Estimates, from a fitted model

For each compound: ML-estimated volume per atom V₀ [Å³ per atom]; ML-estimated enthalpy of formation from the elements [eV/atom]; ML-estimated bulk modulus [gigapascals]; ML-estimated thermal conductivity [W/(cm K)]
Rb3Pd7: 21 -0.08 69 0.240
SrAl2Ge2O8: 14.3 -2.81 79 0.0269
Nd4Si2S3O7: 15.7 -3.22 112 0.0246
Ga1.99Al0.01O3: 10.4 -2.27 186 0.120
EuSc2Se4: 24 -2.03 65 0.0138
Cs2Al2Se7: 33 -1.02 13.5 0.0066
TiFe3Br7Cl3: 27 -1.07 13.9 0.0093
Tb2SO6: 12.2 -3.05 127 0.0343